Estimates, from a fitted model

Columns: ML-estimated highest phonon frequency [meV]; ML-estimated ΔH_f [eV/atom]; ML-estimated average volume per atom [Å³ per atom]; ML-estimated Young's modulus [GPa]
DySbO4: 96 -2.7 12.74 180
SnP2: 49 -0.13 20.5 83
Ta1.6Nb0.4S: 49 -0.76 17.42 193
Pca21 WSeF4: 90 -2.2 18.16 21.6
Rb2CeGa2H16N9: 380 -0.46 10.90 43.5
Dy(HS)3: 300 -1.0 15.29 50
La0.98B0.02MnO3.15: 80 -3.0 11.96 166
Fm-3m Rb2AgYbF6: 59 -3.2 17.63 53
Li3MnH5: 170 -0.31 8.92 69
P3m1 ScAgS2: 43 -1.4 20.3 67
F-43m TmBiPt: 19 -1.1 23.9 122
AlTa3O9: 120 -3.1 11.62 243
CoSn2O5: 91 -1.8 11.83 192
Sc3VBiPO10: 120 -3.0 12.08 159
Ca0.025Al0.12In0.475Ga0.38P: 52 -0.47 22.8 99
I0.75Ru0.25S1.97: 65 -0.12 28.1 22.0
CuTePb2O6: 93 -1.2 13.38 106
TiGeO4: 110 -2.6 10.06 262
SrSn(GeO3)3: 110 -2.2 14.20 113
Fe2Ge3Sb12S23: 46 -0.32 23.0 46.7
Rb2Mn2Te2O9: 96 -1.7 15.13 93
NaYSe2: 25 -1.9 25.4 65
BaSc4SiSe2S7: 63 -1.9 22.0 84
CaAl6: 45 -0.16 19.83 79
Na3Ir4F15: 72 -2.0 12.85 60
Ni4Ta2O9: 100 -2.1 10.49 218
K2LiAlCl6: 50 -2.2 23.6 30.3
KYbCl4O12: 140 -0.73 15.58 28.4
AlN2: 130 -0.8 7.98 532
LiNa3(IrO3)2: 79 -1.5 10.87 105
Fe0.9Os0.1Sb2: 35 -0.07 20.4 177
Ia-3 Sm1.98Nd0.02S3: 40 -2.4 23.4 91